# Approximate values from a learned model for real and hypothetical materials

Within ML-DFT-r2SCAN, the Mg-Pd compound Mg5Pd3 (space group I4/mcm) is found to have a bulk modulus of 77 GPa.
Within ML-DFT-r2SCAN, LaSi3Pd3Au3 (space group P-6m2) is found to have a bulk modulus of 139 GPa.
niobium palladium ruthenium nitride (NbPd7RuN17) (space group Immm) was studied in ML-DFT-r2SCAN, where its bulk modulus equals 171 GPa.
Within ML-DFT-r2SCAN, the Ta-V-Fe compound Ta2VFe3 (space group P63/mmc) is found to have a bulk modulus of 193 GPa.